1. Mn$_5$Si$_3$ (space group P6$_3$/mcm), neutral Si vacancy, Si-rich: ML-DFT (r2SCAN) ΔE$_f$ without atomic relaxation 3.0 eV
2. zinc(II) selenide (space group Pbca), neutral Zn vacancy, Zn-rich: ML-DFT (r2SCAN) ΔE$_f$ without atomic relaxation 3.4 eV
3. BaLa$_2$ZnSe$_5$ (space group I4/mcm), neutral La vacancy, La-rich: ML-DFT (r2SCAN) ΔE$_f$ without atomic relaxation 9 eV
4. Ac$_3$YO$_6$ (space group R$\bar{3}$), neutral O vacancy, O-rich: ML-DFT (r2SCAN) ΔE$_f$ without atomic relaxation 7 eV
5. Sc$_6$Ni$_5$Zn (space group Cmmm), neutral Zn vacancy, Zn-rich: ML-DFT (r2SCAN) ΔE$_f$ without atomic relaxation 1.4 eV
6. BaSnH6 (space group R-3), neutral Ba vacancy, Ba-rich: ML-DFT (r2SCAN) ΔE$_f$ without atomic relaxation 8 eV
7. K$_2$Li$_2$TiS$_4$ (space group P4$_2$/mcm), neutral S vacancy, S-rich: ML-r²SCAN+rVV10 ΔE$_f$ without atomic relaxation 4.6 eV
8. Ti$_{12}$SiAg$_{14}$Sb$_3$ (space group Fddd), neutral Ti vacancy, Ti-rich: ML-DFT (r2SCAN) ΔE$_f$ without atomic relaxation 1.5 eV